## IrWBa2O6 [C2/m, monoclinic]
ML-r²SCAN results
effective mass of electrons: 1.44 m₀

## BaFe2Ga9 [P6/mmm]
ML-r²SCAN results
ωp: 2.38 eV